Calculated results with some random noise added

* 4H-SiC, vacant Si site beside a vacancy on the C site: approximate HSE06 (remark: v_Si can rearrange into a lower defect) binding energy evaluated at mid-gap 3.87 eV
* ferroelectric orthorhombic HfO2, C_O substitutional defect with the Mg_Hf substitutional defect as its nearest neighbour: approximate HSE06 (remark: the host may rearrange around Mg_Hf(0)) neutral complex dissociation energy 5.41 eV
* monoclinic ZrO2, substitutional germanium on the zirconium sublattice paired with an oxygen interstitial: approximate HSE06 complex binding energy with E_F at the conduction band's bottom -0.19 eV
* germanium, As on Ge's site next to C on Ge's site: approximate HSE06 binding energy for As_Ge(+1) + C_Ge(0) → As_Ge–C_Ge(+1) 0 eV
* crystalline InGaZnO4, with Ga and Zn ordered in rows, Al_Ga-H_i pair: approximate HSE06 pair binding energy at total charge +1 0.24 eV
* α-Al2O3 (space group R-3c), substitutional C on the Al site with the N_O substitutional defect as its nearest neighbour: approximate HSE06 Fermi-level-dependent binding energy at mid-gap 2.81 eV
* wurtzite GaN, nearest-neighbour configuration of a single Zn atom replacing Ga and a single Ga vacancy: approximate HSE06 (remark: Zn_Ga–v_Ga(0) can rearrange into a lower defect; the host may rearrange around Zn_Ga–v_Ga(0); Zn_Ga–v_Ga can rearrange into a lower defect) binding energy (positive if they attract) (Zn_Ga(-1) + v_Ga(+1) → Zn_Ga–v_Ga(0)) 1.14 eV
* β-Ga2O3, Ca on Ga's site next to Ge on Ga's site: approximate HSE06 neutral complex dissociation energy 4.19 eV